Surrogate-model predictions

Task: estimate the ML-predicted r2SCAN+rVV10 result for cubic NaI(100) covered by cubic V(110) (remark: this method failed a lab check: work of separation).
Answer: interfacial work of separation 0.6 J/m²

Q: What does ML-predicted r2SCAN+rVV10 give for monoclinic NdPO₄(010) covered by tetragonal In(110) (remark: this method failed a lab check: work of separation)?
A: The interfacial work of separation is 0.4 J/m².